Surrogate-model predictions

With ML-estimated r2SCAN+rVV10, we obtain for CsCl-type NdZn(110) with a tetragonal Nb$_5$Si$_3$(101) overlayer a W$_{sep}$ of 2.9 J/m^2.

Calculations on I4/mcm Ta2Si(112) on Fd-3m LaNi2(111) with ML-estimated r2SCAN+rVV10 yield a W$_{sep}$ of 3.4 J/m^2.

With ML-estimated r2SCAN+rVV10, we obtain for Cu3Au-type PaIr$_3$(111) with a hexagonal WN(0001) overlayer a W$_{sep}$ of 6.1 J/m^2.

Calculations on cubic BaMoO$_3$(100) with a tetragonal Mo$_2$B(001) overlayer with ML-estimated r2SCAN+rVV10 yield a W$_{sep}$ of 4.6 J/m^2.

With ML-estimated r2SCAN+rVV10, we obtain for rock-salt InTe(111) with a fcc Rh(110) overlayer a W$_{sep}$ of 2.7 J/m^2.

With ML-estimated r2SCAN+rVV10, we obtain for Fd-3m MgCu2(111) on P63/mmc Ho(10-11) a W$_{sep}$ of 3.1 J/m^2.

With ML-estimated r2SCAN+rVV10, we obtain for tetragonal FeNi(001) with a tetragonal Mo$_5$Si$_3$(100) overlayer a W$_{sep}$ of 5 J/m^2.

Calculations on Pnma Ir2Si(001) on P63mc GaN(10-10) with ML-estimated r2SCAN+rVV10 (remark: this method failed a lab check: work of separation) yield a W$_{sep}$ of 2.5 J/m^2.

With ML-estimated r2SCAN+rVV10, we obtain for C15 YRh$_2$(110) with a cubic Fe$_4$N(110) overlayer a W$_{sep}$ of 4.2 J/m^2.

Calculations on fcc Pd(100) with a tetragonal ZrSiS(001) overlayer with ML-estimated r2SCAN+rVV10 yield a W$_{sep}$ of 2.1 J/m^2.

With ML-estimated r2SCAN+rVV10, we obtain for P-3m1 Sc2C(0001) on P63/mmc ZrNi3(10-10) a W$_{sep}$ of 3.7 J/m^2.

Calculations on Y(0001)/rock salt-type NbC(110) with ML-estimated r2SCAN+rVV10 (remark: this method has passed no lab check, and failed one on pairs that react) yield a W$_{sep}$ of 4.3 J/m^2.

Calculations on pyrochlore Ca$_2$Ta$_2$O$_7$(100) with a tetragonal NbAs(001) overlayer with ML-estimated r2SCAN+rVV10 (remark: this method failed a lab check: work of separation) yield a W$_{sep}$ of 1.3 J/m^2.

Calculations on cubic KBr(110) with an orthorhombic RuP$_2$(001) overlayer with ML-estimated r2SCAN+rVV10 yield a W$_{sep}$ of 0.5 J/m^2.

With ML-estimated r2SCAN+rVV10, we obtain for I4/mmm SrGa4(112) on P42/mnm RuO2(100) a W$_{sep}$ of 1.9 J/m^2.

Calculations on P63/mmc Er(10-10) on Pnma HfSi(001) with ML-estimated r2SCAN+rVV10 yield a W$_{sep}$ of 2.7 J/m^2.